Estimates, from a fitted model

Columns: ML-estimated formation energy [eV/atom]; ML-estimated Debye temperature [K]
BPt3 | -0.19, 236
Fe2Te5 | -0.16, 276
Dy5Cd3 | -0.32, 188
MoNi4O16S3 | -1.54, 466
GaClO | -1.89, 280
AlS (aluminum monosulfide) | -1.22, 323
Cu1.82Ba0.1O0.9N0.18 | -0.57, 259
TbSe0.4IO0.6 | -2.58, 174
LiZn13 | -0.10, 352
Na2BeBr4 [R-3, No. 148] | -1.63, 166
CsBa2H3ICl | -1.37, 170
CaFe4Cu5O12 | -1.45, 499
K2Bi3Se7Br | -0.62, 153
Hf4BrN4I3 | -1.65, 205
W3N2 | -0.25, 445
Rb2PdO2 [Immm, No. 71] | -1.22, 273
Lu4ZnO7 | -3.52, 376
Ba10Fe6PdO21 | -2.43, 336
LaO2 [Fm-3m, No. 225] | -3.25, 418
V5Ru2 | -0.32, 500
GdTe3B0.4312In0.0088 | -0.89, 180
Ga3P | -0.22, 312
Bi3O2F5 | -2.09, 240
Mg(LaH4)2 | -0.52, 431